All values below are estimates from a machine-learned model of what the named method would give, not calculations or measurements. Some random noise has been added.

The estimated r2SCAN functional places the interface segregation energy for the Be_Si substitutional defect placed at the ZrIr2-on-Si(001) interface (remark: an idealized interface) at -2.2 eV.
Method: estimated HSE06; property: pair binding energy (energy of the isolated neutral defects minus that of the neutral pair); structure: the Sc interstitial taken up by a vacancy on the In sublattice in crystalline InGaZnO4, with Ga and Zn ordered in rows; value: about 9.1 eV.
The estimated r2SCAN data give the interface segregation energy (referenced to the dopant inside the semiconductor, negative if the best interface site attracts it) for substitutional Be on the Si site where NbAu2 meets Si(111) (remark: an idealized interface) as -2.1 eV.
The estimated HSE06 prediction for the pair binding energy of Cr occupying one W site with a single H interstitial as its nearest neighbour in bulk 2H-WSe2 (remark: all defects neutral) is about 1.40 eV.
With estimated HSE06, the neutral-interstitial binding energy for Si (Fd-3m) containing a single Na interstitial attached to the Se3V cluster is 2.1 eV.
For SiGe, ordered as zinc blende (the real alloy is random) with substitutional S on the Si site sitting right next to a single Ge vacancy, the pair stabilization energy (energy saved by combining two neutral defects into a neutral complex) expected from estimated HSE06 is about 2.6 eV.
The estimated r2SCAN data give the minimum segregation energy (interface minus semiconductor interior, at the most favourable site) for substitutional Mg sitting between the ZrSi2 film and the Ge(110) surface (remark: an idealized interface) as about -1.42 eV.
Density functional theory with estimated r2SCAN+rVV10 puts the relaxed work of adhesion for the Pb(001)-on-caesium chloride-type RuSi(110) interface carrying 9.8 atoms/nm² of H (remark: this method has passed no lab check, and failed one on pairs that react) at 0.90 J/m2.
We consider a single Pd interstitial in the first coordination shell of Pd at an interstitial site in zinc-blende ZnS (remark: all defects neutral), for which the estimated HSE06 pair binding energy is about 1.8 eV.
System: an interface between amorphous SiO1.22N0.52 and Si(001) containing a substitutional Bi atom (remark: an idealized interface; a learned potential made the glass); functional: estimated r2SCAN; interfacial segregation energy (energy at the preferred interface site, taking the semiconductor interior as zero): -0.1 eV.
We consider SiGe, ordered as zinc blende (the real alloy is random) with a single Mn interstitial sitting right next to La substituting for Si, for which the estimated HSE06 binding energy (neutral pair relative to its separate neutral parts, positive if bound) is 1.84 eV.
For reference, the estimated r2SCAN segregation energy (dopant energy at the best interface site minus that inside the semiconductor) for the Hf_i defect where amorphous Zn0.7Zr0.3O1.3 meets Si(001) (remark: an idealized interface; a learned potential made the glass) is -2.31 eV.
The binding energy (separated minus paired, all defects neutral) obtained with estimated HSE06 for Bi substituting for Ge and the Ti interstitial side by side in Ge (Fd-3m) is about 0.6 eV.
The entry for an extra Hf atom between lattice sites trapped by the S4V complex in Ge (Fd-3m) records the estimated HSE06 incremental binding energy (separate cluster and interstitial minus the combined complex, all neutral) as 2.79 eV.
